| compound | space group | method | predicted logarithmic volume derivative of the minimum direct bandgap [eV] |
|---|---|---|---|
| Sb2CoF12 | P-1 | ML-r2SCAN+rVV10 | 0.71 |
| Ca2VAs3 (calcium vanadium arsenide) | Cmc21 | ML-r²SCAN | 0.79 |
| NbAsO5 | P-1 | ML-r²SCAN | -2.99 |
| Y3GaTe6 (yttrium gallium telluride) | Cmc21 | ML-r2SCAN+rVV10 | 1.99 |
| RaMo(AsO4)2 | P-1 | ML-r2SCAN+U | -0.02 |
| CaNi(SeO4)2 | P4/ncc | ML-r2SCAN+U | -0.60 |
| CoFeRh4Se8 (cobalt iron rhodium selenide) | F-43m | ML-r²SCAN | 1.15 |
| Ba3Ir(CN)3 | P63/m | ML-r²SCAN | -0.57 |